These calculated values have been blurred a little, so none is exact

Within approximate HSE06, In migration by the interstitial mechanism in CdTe in F-43m (zinc-blende, charge +1) is found to have a ΔEm for 3D migration of 0.44 eV.
Within approximate r²SCAN, diffusion of Al-site Y via Al vacancies in aluminum nitride (q = -3) is found to have a migration energy for two-dimensional diffusion in the (0 0 1) plane of 2.57 eV.